Crystal & Space group & Method & Remark & top zone-centre optical mode [1/cm] \\
\hline
PuMg4U2Co2O15 & P21 & ML-r2SCAN+U & without LO-TO splitting & 757 \\
Nd$_{2}$MoTe$_{3}$O$_{12}$ & Pnma, No. 62 & ML-r2SCAN+U & without LO-TO splitting & 908 \\
Sr$_{2}$CaTeO$_{6}$ & P321, No. 150 & ML-r²SCAN & without LO-TO splitting & 738 \\
BaAuP & P6$_{3}$/mmc, No. 194 & ML-r2SCAN+rVV10 & without LO-TO splitting & 231 \\
SmMoO$_{4}$Br & P$\bar{1}$, No. 2 & ML-r²SCAN & without LO-TO splitting & 968 \\
NiCaCr$_{4}$O$_{8}$ & F$\bar{4}$3m, No. 216 & ML-r2SCAN+U & without LO-TO splitting & 679 \\
Fe3SnSe & Pm-3m & ML-r²SCAN & without LO-TO splitting & 287 \\
H$_{23}$C$_{20}$Br$_{2}$N$_{13}$ & P$\bar{1}$, No. 2 & ML-r2SCAN+rVV10 & without LO-TO splitting & 3517 \\
rhombohedral MnY2ZrS6 & R3 & ML-r²SCAN & without LO-TO splitting & 337 \\
Cu$_{2}$(Se$_{2}$O$_{5}$)(SeO$_{3}$) & P$\bar{1}$, No. 2 & ML-r²SCAN & without LO-TO splitting & 857 \\
Ag$_{4}$Al$_{3}$Ge$_{3}$O$_{12}$Br & P$\bar{4}$3n, No. 218 & ML-r²SCAN & without LO-TO splitting & 959 \\
BaMg(SO$_{4}$)$_{2}$ & R$\bar{3}$, No. 148 & ML-r²SCAN & without LO-TO splitting & 1183 \\
Sr3In2O6 & I4/mmm & ML-r2SCANh & without LO-TO splitting & 635 \\
Sc$_{2}$Te$_{3}$O$_{12}$ & C2/c, No. 15 & ML-r²SCAN & without LO-TO splitting & 851 \\
BiMg$_{2}$O$_{2}$(AsO$_{4}$) & P6$_{3}$cm, No. 185 & ML-r²SCAN & without LO-TO splitting & 900 \\
CuAlTe$_{2}$ & Pmc2$_{1}$, No. 26 & ML-r2SCAN+rVV10 & without LO-TO splitting & 347 \\
HfZr$_{2}$Sn$_{9}$O$_{24}$ & P2/c, No. 13 & ML-r2SCAN+rVV10 & without LO-TO splitting & 782 \\
GaRhTeO$_{6}$ & C2/c, No. 15 & ML-r²SCAN & without LO-TO splitting & 724 \\
CuScS$_{2}$ & R$\bar{3}$m, No. 166 & ML-r²SCAN & without LO-TO splitting & 389 \\
Bi$_{2}$MgSe$_{4}$ & Imma, No. 74 & ML-r²SCAN & without LO-TO splitting & 242 \\
Nd$_{2}$CuHgMo$_{3}$O$_{14}$ & C2/c, No. 15 & ML-B3LYP & without LO-TO splitting & 946 \\
KLiNi$_{2}$Br$_{6}$ & R$\bar{3}$c, No. 167 & ML-r2SCAN+U+rVV10 & without LO-TO splitting & 275 \\
monoclinic NdAs3HO8 & P21/c & ML-r2SCAN+U & without LO-TO splitting & 2916 \\
CaCdSe2 & Pnma & ML-r²SCAN & without LO-TO splitting & 253 \\